Neural-network predictions for possibly hypothetical materials (not simulated directly):

formula	symmetry	functional	remark	result
orthorhombic ZnCd12Hg2Se15	Pnc2, No. 30	ML-r2SCAN, averaged at 300 K, over all directions	-	mean hole mass 0.87 mₑ
tetragonal P3SbSe10	P4/n, No. 85	ML-r2SCAN+rVV10	without LO-TO splitting	highest zone-center phonon 513 cm-1
monoclinic NaTm(TeO4)2	C2/m, No. 12	ML-r2SCAN	-	formation energy -1.77 eV/atom
triclinic Li5Y2Mn2Mo3O17	P-1, No. 2	ML-r2SCAN+U	-	shear modulus 63 GPa